Output of a DFT surrogate for materials that may not exist.

| Formula | Symmetry | Method | Elastic constant (C12) [GPa] |
|---|---|---|---|
| orthorhombic Dy3Co4Ge4 | Immm | ML-r²SCAN | 69 |
| tetragonal Hf2AgZn | P4mm | ML-r²SCAN | 74 |